Learned estimates of DFT results for known or invented materials (not simulated directly)

Q: What does ML-r2SCAN give for LiBaBS3 (P21/c)?
A: The electronic permittivity by r2SCAN is 4.33.

Task: estimate the ML-HSE06 result for TiBr₄ (I4₁/amd, #141).
Answer: electronic permittivity 3.53

Q: What does ML-r2SCAN give for DySnO₃Cl (C2/m, #12)?
A: The electronic permittivity is 3.63.

Q: What does ML-HSE06 give for GdMoO5 (P21/c)?
A: The electronic permittivity is 3.44.

Task: estimate the ML-r2SCAN result for CaMgHf₂O₆ (R3̄, #148).
Answer: electronic permittivity 3.61

Task: estimate the ML-r2SCAN result for Ca7SnGe8F48 (R3).
Answer: electronic permittivity 2.05

Q: What does ML-HSE06 give for Zr₃WNb₄O₁₂N₄ (Cm, #8)?
A: The electronic permittivity is 6.56.

Q: What does ML-r2SCAN and r2SCAN+rVV10 give for BaY₂Te₄ (Pnma, #62)?
A: The electronic permittivity is 7.46.

Q: What does ML-r2SCAN give for BaNH (Pnma, #62)?
A: The electronic permittivity is 4.94.

Task: estimate the ML-r2SCAN result for CdF2 (Fm-3m).
Answer: electronic permittivity 2.66

Q: What does ML-r2SCAN give for Cs₁₀BiPS₈Br₄ (Imm2, #44)?
A: The electronic permittivity by r2SCAN is 3.06.

Task: estimate the ML-r2SCAN and r2SCAN+rVV10 result for TaNb₂O₂F₁₁ (P2/c, #13).
Answer: electronic permittivity 2.59

Task: estimate the ML-r2SCAN result for TiPoO₄ (Pc, #7).
Answer: electronic permittivity 6.29

Task: estimate the ML-r2SCAN result for In₃AsTeS₂ (Cm, #8).
Answer: electronic permittivity by r2SCAN 7.73

Task: estimate the ML-r2SCAN and r2SCAN+rVV10 result for Si₂CS₂ (Pnma, #62).
Answer: electronic permittivity 5.68

Task: estimate the ML-HSE06 result for Cs₃SbS₄ (Pnma, #62).
Answer: electronic permittivity 3.46

Q: What does ML-r2SCAN give for Pd(SeO₃)₂ (P2₁/c, #14)?
A: The electronic permittivity by r2SCAN is 5.59.

Q: What does ML-r2SCAN give for Be₂GeO₄ (Pc, #7)?
A: The electronic permittivity is 3.08.

Q: What does ML-r2SCAN give for CuCoMnO₄ (P4₁22, #91)?
A: The electronic permittivity by r2SCAN is 13.8.

Task: estimate the ML-r2SCAN result for Zn₅Sb₂Te₄ (P4₂/mnm, #136).
Answer: electronic permittivity by r2SCAN 10.3

Q: What does ML-HSE06 give for C4H7AgN2O3 (C2221)?
A: The electronic permittivity is 2.73.

Task: estimate the ML-r2SCAN result for Dy₃₁SbO₄₈ (R3, #146).
Answer: electronic permittivity 4.01

Q: What does ML-r2SCAN and HSE06 give for K₂AsOF₅ (I4mm, #107)?
A: The electronic permittivity is 1.93.

Q: What does ML-HSE06 give for B2SiTe6 (C2/c)?
A: The electronic permittivity is 9.6.

Q: What does ML-r2SCAN give for Y₂CdS₄ (Fd3̄m, #227)?
A: The electronic permittivity is 5.57.

Task: estimate the ML-r2SCAN result for Bi₂TiO₅ (Amm2, #38).
Answer: electronic permittivity 5.50

Task: estimate the ML-HSE06 result for Cs₂PtSe₁₆ (P4̄b2, #117).
Answer: electronic permittivity 6.59

Task: estimate the ML-r2SCAN result for Y₂ReO₅ (I4/m, #87).
Answer: electronic permittivity 5.16

Q: What does ML-r2SCAN give for SrAu₂F₈ (I422, #97)?
A: The electronic permittivity is 2.44.

Q: What does ML-HSE06 give for LaMo2O7(O3) (P21/m)?
A: The electronic permittivity is 3.39.

Q: What does ML-HSE06 give for CaBi₂Se₄ (Imma, #74)?
A: The electronic permittivity is 10.8.

Task: estimate the ML-HSE06 result for Na₂WP₂O₇ (P1̄, #2).
Answer: electronic permittivity 2.84